Output of a DFT surrogate for possibly hypothetical materials (not first-principles results)

amorphous Si0.65Al0.24B0.11O1.825
functional: ML-r2SCAN+rVV10
remark: a learned potential made the glass
density: 2.28 g/cm³

Mg4Zr3Cu6SiO15 (P-1)
functional: ML-r2SCAN
shear modulus: 52 GPa

TaI2Cl2 (Immm), Li at an interstitial site
functional: ML-r2SCAN+rVV10 with HSE06 band edges
remark: further charges may be stable
transition level above valence band (+1/0): 1.73 eV

La2Hg3O6 (lanthanum mercury oxide) (C2/m)
functional: ML-r2SCAN
electron effective mass: 0.83 m_e

amorphous As12Al26Se62
functional: ML-r2SCAN
remark: a learned potential made the glass
static dielectric constant: 9.6

amorphous Mg62Si38 oxynitride with 40% N
functional: ML-r2SCAN
remark: a learned potential made the glass
static dielectric constant: 9.6

intermetallic CaZn2Ga3 (Immm)
functional: ML-r2SCAN
plasma frequency: 5.13 eV

amorphous Bi0.51Nb0.29Zn0.13La0.07O1.725
functional: ML-r2SCAN+rVV10
remark: a learned potential made the glass
density: 7.05 g/cm³

WS2 (P63/mmc), W on S's site
functional: ML-HSE06
remark: further charges may be stable
transition level above valence band (+1/0): 0.75 eV

amorphous silicon yttrium titanium oxynitride (Y/(Si+Y+Ti) = 0.41, Ti/(Si+Y+Ti) = 0.09, N/(N+O) = 0.37)
functional: ML-HSE06
remark: a learned potential made the glass
predicted gap with tail states: 3.50 eV

amorphous Se0.57S0.43
functional: ML-r2SCAN+D3
remark: a learned potential made the glass
predicted gap without tail states: 1.95 eV

film of cubic ScAs(100) on cubic BaS(100)
functional: ML-r2SCAN+rVV10 with HSE06 band edges
remark: this method failed a lab check
electron barrier: 1.10 eV

Mo3P (molybdenum phosphide) (I-42m), (101)-oriented surface
functional: ML-r2SCAN
work function: 4.26 eV

amorphous Sn38Ga25Ge23Al14 oxide
functional: ML-r2SCAN
remark: a learned potential made the glass
static dielectric constant: 11.7

InHfF3 (indium hafnium fluoride) (Pm-3m)
functional: ML-r2SCAN+U
hole mass: 1.42 m_e

Al3Sc(111) on baddeleyite-structured ZrO2(−111)
functional: ML-r2SCAN+rVV10 with HSE06 band edges
electron barrier: 1.15 eV